# Learned estimates of DFT results

We ran ML-r2SCAN with HSE06's shift on amorphous Hf54Si19Se27 (remark: a learned potential made the glass; this method failed a lab check) and found that its predicted optical band gap E_g from the Tauc plot is 2.67 eV.
We ran ML-r2SCAN with HSE06's shift on amorphous Zr-Al-O-N (cation ratio Zr:Al = 72:28, N/(N+O) = 0.25) (remark: a learned potential made the glass; this method failed a lab check) and found that its predicted optical band gap E_g from the Tauc plot is 3.67 eV.
We ran ML-r2SCAN with HSE06's shift on amorphous TaAlTiOx (Ta:Al:Ti = 72:25:3) (remark: a learned potential made the glass; this method failed a lab check) and found that its predicted optical band gap E_g from the Tauc plot is 4.70 eV.
When amorphous Ga–Ge–Se (18 at.% Ga, 23 at.% Ge and 59 at.% Se) is calculated with ML-r2SCAN with HSE06's shift (remark: a learned potential made the glass; this method failed a lab check), the predicted optical band gap E_g from the Tauc plot is 1.44 eV.
We ran ML-r2SCAN with HSE06's shift on amorphous WSiOx (W:Si = 70:30) (remark: a learned potential made the glass; this method failed a lab check) and found that its predicted optical band gap E_g from the Tauc plot is 4.13 eV.
We ran ML-r2SCAN with HSE06's shift on amorphous Ge–As–Se (12 at.% Ge, 13 at.% As and 75 at.% Se) (remark: a learned potential made the glass; this method failed a lab check) and found that its predicted optical band gap E_g from the Tauc plot is 1.68 eV.
We ran ML-r2SCAN with HSE06's shift on amorphous In–Sb–Te–S (17 at.% In, 14 at.% Sb, 61 at.% Te and 8 at.% S) (remark: a learned potential made the glass; this method failed a lab check) and found that its predicted optical band gap E_g from the Tauc plot is 0.76 eV.
We ran ML-r2SCAN with HSE06's shift on amorphous Ge–Te–S (9 at.% Ge, 68 at.% Te and 23 at.% S) (remark: a learned potential made the glass; this method failed a lab check) and found that its predicted optical band gap E_g from the Tauc plot is 0.64 eV.
We ran ML-r2SCAN with HSE06's shift on amorphous SiLaGeOx (Si:La:Ge = 48:43:9) (remark: a learned potential made the glass; this method failed a lab check) and found that its predicted optical band gap E_g from the Tauc plot is 6.21 eV.
We ran ML-r2SCAN with HSE06's shift on amorphous SiGaWOx (Si:Ga:W = 47:38:15) (remark: a learned potential made the glass; this method failed a lab check) and found that its predicted optical band gap E_g from the Tauc plot is 4.66 eV.
When amorphous Sn85Si9B6 oxide is calculated with ML-r2SCAN with HSE06's shift (remark: a learned potential made the glass; this method failed a lab check), the predicted optical band gap E_g from the Tauc plot is 2.46 eV.
When amorphous ZnGeWOx (Zn:Ge:W = 62:24:14) is calculated with ML-r2SCAN with HSE06's shift (remark: a learned potential made the glass; this method failed a lab check), the predicted optical band gap E_g from the Tauc plot is 3.75 eV.
When amorphous MgTaOx (Mg:Ta = 74:26) is calculated with ML-r2SCAN with HSE06's shift (remark: a learned potential made the glass; this method failed a lab check), the predicted optical band gap E_g from the Tauc plot is 5.05 eV.
When amorphous yttrium indium oxide (In/(Y+In) = 0.26) is calculated with ML-r2SCAN with HSE06's shift (remark: a learned potential made the glass; this method failed a lab check), the predicted optical band gap E_g from the Tauc plot is 4.00 eV.
We ran ML-r2SCAN with HSE06's shift on amorphous LaPbHfOx (La:Pb:Hf = 48:30:22) (remark: a learned potential made the glass; this method failed a lab check) and found that its predicted optical band gap E_g from the Tauc plot is 3.19 eV.
When amorphous Sn43Zr37Y20 oxide is calculated with ML-r2SCAN with HSE06's shift (remark: a learned potential made the glass; this method failed a lab check), the predicted optical band gap E_g from the Tauc plot is 4.02 eV.